Machine-learning estimates, not calculations

Calculations on a fcc Cu(100)/orthorhombic Sr3P4(110) stack with ML-predicted r2SCAN+rVV10 (remark: this method failed a lab check: work of separation) yield a W_sep of 1.43 J/m^2.
Calculations on a WC-type ZrTe(10-11)/tetragonal Nb5Si3(101) stack with ML-predicted r2SCAN+rVV10 yield a W_sep of 3.42 J/m^2.
Calculations on a B3 BeTe(110)/cubic NaCl(100) stack with ML-predicted r2SCAN+rVV10 yield a W_sep of 0.19 J/m^2.
With ML-predicted r2SCAN+rVV10, we obtain for a rhombohedral HgIn(10-14)/orthorhombic TcP3(100) stack (remark: this method failed a lab check: work of separation) a W_sep of 1.45 J/m^2.
With ML-predicted r2SCAN+rVV10, we obtain for P-4m2 InGaAs2(112) [zincblende (110)] on P63/mmc WSe2(0001) a W_sep of 0.28 J/m^2.
With ML-predicted r2SCAN+rVV10, we obtain for Cmcm LaRh(010) on Pm-3n Nb3Ge(100) a W_sep of 2.47 J/m^2.
With ML-predicted r2SCAN+rVV10, we obtain for Fm-3m Au(111) on P4/mmm FePt(101) a W_sep of 2.9 J/m^2.
Calculations on a hexagonal WN(10-12)/PbFCl-type LaSF(001) stack with ML-predicted r2SCAN+rVV10 (remark: this method failed a lab check: work of separation) yield a W_sep of 2.02 J/m^2.
With ML-predicted r2SCAN+rVV10, we obtain for an anti-ThCr2Si2-type Gd2BiO2(103)/CsCl-type TiRe(110) stack a W_sep of 2.77 J/m^2.
With ML-predicted r2SCAN+rVV10, we obtain for a hexagonal Nb3Se4(11-20)/hexagonal Al5C3N(0001) stack (remark: this method failed a lab check: work of separation) a W_sep of 0.44 J/m^2.
Calculations on I4/mmm Ba4As2O(110) on P4/n SrBr2(110) with ML-predicted r2SCAN+rVV10 yield a W_sep of 0.65 J/m^2.
Calculations on a hexagonal ScTe(10-10)/monoclinic BiSe2(10-1) stack with ML-predicted r2SCAN+rVV10 (remark: this method failed a lab check: work of separation) yield a W_sep of 1.39 J/m^2.
Calculations on a hexagonal Hf(0001)/hexagonal BaNiO3(10-10) stack with ML-predicted r2SCAN+rVV10 (remark: this method failed a lab check: work of separation) yield a W_sep of 4.98 J/m^2.
Calculations on an orthorhombic BaAu2P4(001)/tetragonal MgF2(110) stack with ML-predicted r2SCAN+rVV10 yield a W_sep of 0.5 J/m^2.
With ML-predicted r2SCAN+rVV10, we obtain for Cr(110) deposited on rutile-structured IrO2(101) (remark: this method has passed no lab check, and failed one on pairs that react) a W_sep of 4.88 J/m^2.
With ML-predicted r2SCAN+rVV10, we obtain for Fm-3m BaF2(111) on F-43m ZnS(100) a W_sep of 0.7 J/m^2.
Calculations on Pm-3m KTaO3(110) on Fd-3m CoCr2O4(100) with ML-predicted r2SCAN+rVV10 yield a W_sep of 2.33 J/m^2.
With ML-predicted r2SCAN+rVV10, we obtain for an orthorhombic PtO2(010)/zinc-blende BN(110) stack a W_sep of 2.2 J/m^2.
Calculations on Pm-3m Fe4N(100) on Pm-3m SrZrO3(100) with ML-predicted r2SCAN+rVV10 (remark: this method failed a lab check: work of separation) yield a W_sep of 2.34 J/m^2.
Calculations on Na(110) deposited on ilmenite-structured MgTiO3(10−14) with ML-predicted r2SCAN+rVV10 (remark: this method failed a lab check: a work of adhesion's change between two substrates) yield a W_sep of 0.65 J/m^2.
With ML-predicted r2SCAN+rVV10, we obtain for a B2 NdHg(110)/cubic RuAl(110) stack a W_sep of 2.94 J/m^2.
Calculations on a trigonal Sb2Te(0001)/cubic Si(111) stack with ML-predicted r2SCAN+rVV10 (remark: this method failed a lab check: work of separation) yield a W_sep of 1.23 J/m^2.
With ML-predicted r2SCAN+rVV10, we obtain for a cubic SrMg(111)/ferroelectric orthorhombic HfO2(210) stack (remark: this method failed a lab check: work of separation) a W_sep of 1.71 J/m^2.
With ML-predicted r2SCAN+rVV10, we obtain for a tetragonal TaO2(100)/tetragonal FeNi(100) stack a W_sep of 1.97 J/m^2.